According to ML-r²SCAN, monoclinic RaGe7N10 (space group Pc) has a bulk modulus of 132 GPa. At the ML model of the study of adsorption in HSE06+D4 (starting from r2SCAN's structures) level, the (112) surface of Ir2HfSi (space group Cmcm) shows an adsorption energy of H by HSE06+D4 of -1.04 eV. According to ML-r²SCAN, a neutral scandium monovacancy in hexagonal Sc3KO5 (space group P-6m2) (Sc-rich regime) has a defect formation energy of 12.61 eV. According to ML-r2SCAN+rVV10, amorphous zirconium tungsten oxynitride (W/(Zr+W) = 0.32, N/(N+O) = 0.3) (remark: a learned potential made the glass) has a formation energy of -2.60 eV/atom. At the ML-r2SCAN with HSE06's shift level, a-Zn0.4Sb0.13Te0.2S0.27 (remark: a learned potential made the glass; this method failed a lab check) shows a predicted Tauc gap of 1.32 eV. According to ML-r²SCAN, AlRe on amorphous HfO2 (remark: a learned potential made the glass; this method failed a lab check) has an effective work function of 3.65 eV. At the ML-r2SCAN+rVV10 level, monolayer HfS2 on Ru(10-11) shows a unrelaxed work of separation of 1.88 J/m². According to ML-r2SCAN+U, monoclinic AsSb3P6O24 (space group P2_1/c) has an energy of formation of -2.02 eV per atom. According to ML-r2SCAN+rVV10, monoclinic Bi2Cu6As3Br6Cl6 (space group C2/m) has a bulk modulus of 26.3 GPa. According to ML-r2SCAN+rVV10, a-Bi0.69Nb0.31O1.81 (remark: a learned potential made the glass) has a density of 7.35 g/cm³. According to ML-r2SCAN+rVV10, Nd2S3 (101) covered by Sr2NBr (10-14) (remark: this method failed a lab check) has a work of separation of 0.90 J/m². At the ML-r²SCAN level, a (110)-oriented triclinic Ge7TaW8O32 surface (space group P1) shows a surface energy of 0.64 J/m². According to ML-r²SCAN, a-SiO2/a-HfO2 (oxide layer: 75% Rb + 25% Dy) (remark: a learned potential made the glass; this method failed a lab check; the HfO2 is largely crystalline) has a threshold shift of -1.717 V. At the ML-r2SCAN+D3 level, a-As0.26Te0.39S0.35 (remark: a learned potential made the glass) shows a formation energy of 0.04 eV/atom. According to ML-r2SCAN+rVV10 with HSE06 band edges, the Li2SiO3 (100) (lithium metasilicate structure)–Mg (0001) interface has an electron barrier of 2.47 eV. According to ML-r2SCAN+rVV10, tetragonal MgRb2SiTe4 (space group I-42m) has a hole mass of 0.95 m_e.